Predictions of a model fitted to DFT (not first-principles results)

Formula  Space group  Case  Theory  Remark  Result
GaSb channel with an a-B0.6Ga0.4O1.5 dielectric  -  -  ML-r²SCAN with hybrid band edges  a learned potential made the glass; this method failed a lab check  electron barrier 2.0 eV
Mg2GaAsN4  I-4  temperature: 300  ML-r²SCAN+rVV10  -  mean lattice thermal conductivity with one isotope of each element at 300 K by the Boltzmann equation in r2SCAN 67 W/(m K)
SnPdK2Se4  I4/mcm  neutral Sn vacancy, tin chemical potential at its upper limit  ML-DFT (r2SCAN)  -  formation energy 3.4 eV
(001)-oriented SnScCuS3 surface  P21/m  -  ML-DFT (r2SCAN)  -  ionization potential 4.9 eV
(010)-oriented B5GeSe5 surface  C2/m  -  ML-RPBE  -  adsorption energy of CH3 by RPBE 0.7 eV
C18H15IO2S  P21  -  ML-r²SCAN+rVV10  -  hole mass 8 m_e
(121)-oriented HfAuBiTe4 surface  Pnma  -  ML-r²SCAN+rVV10  -  ionization potential 5.0 eV
Mg2Ni3P  P63/mmc  neutral P vacancy, P-rich  ML-DFT (r2SCAN)  -  formation energy 3.3 eV
Pt5IrFe3Mo3  P4mm  -  ML-DFT (r2SCAN)  without LO-TO splitting  highest zone-center phonon 257 cm-1
PdCu3 on InAs(110)  -  -  ML-DFT (r2SCAN)  -  interface energy 0.7 J/m²
Ta4Mo2Os6C3  P3221  -  ML-DFT (r2SCAN)  -  bulk modulus 335 GPa
TiB/AlN(000-1)  -  -  ML-r²SCAN with HSE06 band edges  this method failed a lab check  electron barrier 1.0 eV
NaAg3Bi4F16  Pc  -  ML-DFT (r2SCAN)  -  electron effective mass 1.8 m_e
bilayer CuP2Cl  -  -  ML-r²SCAN+rVV10  this method failed a lab check  work of separation 0.30 J/m²
Pnma NaMgF3(010) on R-3m NaInS2(10-14)  -  -  ML-r²SCAN+rVV10  this method failed a lab check  work of separation 0.9 J/m²
(10-11)-oriented Sn2La2Sb2O11 surface  P321  from the bulk band edges  ML-hybrid DFT (HSE06)  -  ionization potential 5.7 eV
Zn4PoS3  P-43m  -  ML-r²SCAN+rVV10  -  formation energy -0.7 eV/atom
Pt(111)/B-terminated aluminium diboride-type VB2(0001) interface  -  -  ML-r²SCAN+rVV10  this method failed a lab check  work of separation 3.8 J/m²
CaMg2As2(10-11) (P-3m1)/SnF4(001) (I4/mmm)  -  -  ML-r²SCAN+rVV10 with HSE06 band edges  -  valence offset (film less substrate) 5.4 eV
Sn  P63/mmc  dilute Al dopant  ML-DFT (r2SCAN)  -  heat of solution from its element 0.5 eV
Ca3C  Pm-3m  -  ML-DFT (r2SCAN)  -  bulk modulus 29 GPa
(001)-oriented MoBaO4 surface  P21/c  -  ML-r²SCAN+rVV10  -  ionization potential 7.2 eV
MoMg2GaC  Cmce  -  ML-DFT (r2SCAN)  -  plasma frequency 4.5 eV
two-layer Ge2Bi2Te5 slab  -  -  ML-r²SCAN+rVV10  this method failed a lab check  work of separation 0.32 J/m²
NaSbO3/KTaO3 heterojunction, coherently strained to (001)-oriented LSAT  -  -  an ML model of a dielectric-dependent hybrid + SOC  this method failed a lab check  hole barrier from the first layer into the second -0.6 eV
BeAs18Pb2Se3S14  P-1  -  ML-r²SCAN+rVV10  -  formation energy -0.2 eV/atom
AlAsP (P content 25%)/AlGaAs (Al content 93.75%) heterojunction, coherently strained to (110)-oriented GaAs  -  -  ML-HSE06 + SOC  this method failed a lab check  hole barrier from the first layer into the second -0.1 eV
Ga2In2AsP3  P21  neutral In vacancy, indium chemical potential at its upper limit  ML-DFT (r2SCAN)  -  formation energy 4.2 eV
CaSr2N  Immm  -  ML-r²SCAN+rVV10  -  bulk modulus 23 GPa
V2Lu4O11  P21/c  -  ML-HSE06 with spin-orbit coupling where it matters  -  electron effective mass 9 m_e
a-Te-Se-Ga-In (36 at.% Se, 13 at.% Ga and 6 at.% In, balance Te)  -  -  ML-r²SCAN+rVV10  a learned potential made the glass  Young's modulus 23 GPa
amorphous Si88Sr12 oxynitride with 20% N  -  -  ML-DFT (r2SCAN)  a learned potential made the glass  static dielectric constant 6.0